compound  symmetry  system  functional  remark  IP [eV]
trigonal AgHoTe<sub>2</sub>  #164  (10-11) surface plane  ML-r2SCAN+rVV10  4f levels left out  5.17
K2SnBr6  P21/c  (10-2) surface  ML-r2SCAN+rVV10  -  6.90
Li2Ti3O7  P21/m  (001) surface  ML-r²SCAN  -  6.86
GeS2  I-42d  (102) surface  ML-r²SCAN  -  6.21
Na3Zn4InF12  R3  (11-23) surface  ML-r2SCAN+D4  -  5.93
orthorhombic Bi<sub>2</sub>FrRaRbSr  #26  (010) surface plane  ML-r²SCAN  -  2.24
Zn2HfO4  Pnma  (010) surface  ML-r²SCAN  -  6.64
Ba2VSbO6  Cmc21  (110) surface  ML-r²SCAN  -  4.29
MgBe2H6  P21/c  (100) surface  ML-r²SCAN  -  7.15
monoclinic Au<sub>2</sub>GeO<sub>3</sub>  #15  (001) surface plane  ML-r²SCAN  -  6.06
CsNdSe2  P63/mmc  (0001) surface  ML-r2SCAN+rVV10  4f levels left out  1.96
rhombohedral GaN<sub>2</sub>Y  #166  (10-14) surface plane  ML-r2SCAN+rVV10  -  3.73